Estimated by a model fitted to DFT

Cmcm TaB(010) on top of P63/mmc Hf2S(10-12) / ML-predicted r²SCAN+rVV10 / work of separation per unit area 4.9 J/m^2
F-43m NdPdBi(110) on top of P3221 SiO2(10-11) / ML-predicted r²SCAN+rVV10 / work of separation per unit area 2.2 J/m^2
Fm-3m CeO2(111) on top of Immm CsS(010) / ML-predicted r²SCAN+rVV10 / work of separation per unit area 0.4 J/m^2
P4/mmm TiAl(001) on top of Pbam Ca2SnO4(010) / ML-predicted r²SCAN+rVV10 (remark: this method failed a lab check: work of separation) / work of separation per unit area 4.5 J/m^2
Fm-3m Ag(110) on top of Pnma NiGe(101) / ML-predicted r²SCAN+rVV10 / work of separation per unit area 2 J/m^2
P63/mmc Cd(10-10) on top of Fd-3m YNi2(110) / ML-predicted r²SCAN+rVV10 / work of separation per unit area 2.5 J/m^2
P42/mnm Ti2N(210) on top of I4/mcm CoSn2(100) / ML-predicted r²SCAN+rVV10 / work of separation per unit area 2.4 J/m^2
P6/mmm BaAg5(10-10) on P4/mmm CuAu(001) / ML-predicted r²SCAN+rVV10 / work of separation per unit area 2.6 J/m^2
P-62m Pd2Ge(10-10) on top of Fm-3m SnTe(110) / ML-predicted r²SCAN+rVV10 (remark: this method failed a lab check: work of separation) / work of separation per unit area 1.5 J/m^2
Fm-3m YP(100) on top of P63/mmc AuSn(10-10) / ML-predicted r²SCAN+rVV10 / work of separation per unit area 0.9 J/m^2
R-3m RbErO2(10-14) on top of R-3m NaHoS2(0001) / ML-predicted r²SCAN+rVV10 / work of separation per unit area 0.7 J/m^2
R-3m CuAlO2(01-12) on top of I4/mmm Tb2O2Te(101) / ML-predicted r²SCAN+rVV10 / work of separation per unit area 1 J/m^2
Pnma YF3(101) on top of Fm-3m ThO2(111) / ML-predicted r²SCAN+rVV10 / work of separation per unit area 1.1 J/m^2
P63/mmc La(0001) on top of P63/mmc Ru(0001) / ML-predicted r²SCAN+rVV10 / work of separation per unit area 3.7 J/m^2
Cmcm Pd3S(001) on top of P63/mmc Ti2GaC(0001) / ML-predicted r²SCAN+rVV10 / work of separation per unit area 4.4 J/m^2
Cmcm Hf3AlN(001) on top of Cmcm CaSO4(001) / ML-predicted r²SCAN+rVV10 (remark: this method failed a lab check: work of separation) / work of separation per unit area 0.8 J/m^2
I41/amd TiO2(101) on Pbcm PbO(100) / ML-predicted r²SCAN+rVV10 / work of separation per unit area 0.4 J/m^2
P-3m1 SiTe2(0001) on top of F-43m InSb(100) / ML-predicted r²SCAN+rVV10 (remark: this method failed a lab check: work of separation) / work of separation per unit area 0.4 J/m^2
Pm-3m SrTiO3(100) on top of P-3m1 AgScSe2(10-14) / ML-predicted r²SCAN+rVV10 / work of separation per unit area 1 J/m^2
P3121 GeO2(10-10) on P63/mmc K3P(0001) / ML-predicted r²SCAN+rVV10 / work of separation per unit area 1.5 J/m^2
Fd-3m MgCu2(100) on top of Cmcm ScSi(010) / ML-predicted r²SCAN+rVV10 / work of separation per unit area 2.2 J/m^2
I-42d ZnGeAs2(110) on top of P3121 BeF2(10-11) / ML-predicted r²SCAN+rVV10 / work of separation per unit area 0.4 J/m^2
R-3c RhF3(01-12) on Fddd RuAl2(001) / ML-predicted r²SCAN+rVV10 / work of separation per unit area 2 J/m^2
Fm-3m LuS(100) on top of Pm-3m FeNi3(110) / ML-predicted r²SCAN+rVV10 / work of separation per unit area 2.5 J/m^2
P-62m TaN(10-10) on C2/c Ta6S(10-1) / ML-predicted r²SCAN+rVV10 / work of separation per unit area 4 J/m^2
YPO4(100) (zircon structure)/Cu(001) interface / ML-predicted r²SCAN+rVV10 (remark: this method failed a lab check: a work of adhesion's change between two substrates) / interface separation energy 0.8 J/m^2
Fm-3m ThO2(110) on top of F-43m InSb(110) / ML-predicted r²SCAN+rVV10 / work of separation per unit area 0.4 J/m^2
P63/mmc Ta3AlC2(0001) on top of P42/mnm IrO2(110) / ML-predicted r²SCAN+rVV10 / work of separation per unit area 4.9 J/m^2
Fdd2 Y3Ge5(011) on top of P4/mmm TiAl(101) / ML-predicted r²SCAN+rVV10 / work of separation per unit area 2.6 J/m^2
P63/mcm Y5Si3(10-10) on top of Pbca ZnSb(010) / ML-predicted r²SCAN+rVV10 (remark: this method failed a lab check: work of separation) / work of separation per unit area 2.3 J/m^2
C2/m Nb6C5(021) on top of P63/mcm Hf5Al3N(0001) / ML-predicted r²SCAN+rVV10 / work of separation per unit area 3.9 J/m^2
Pm-3m AuZn(100) on top of P63/mmc LiO(10-10) / ML-predicted r²SCAN+rVV10 (remark: this method failed a lab check: work of separation) / work of separation per unit area 3 J/m^2